- amorphous SiO2/HfO2 with a mixed-oxide dipole layer (50% Gd, 50% Sr): ML-r2SCAN (remark: a learned potential made the glass; this method failed a lab check; the HfO2 is largely crystalline) shift in threshold voltage -0.859 V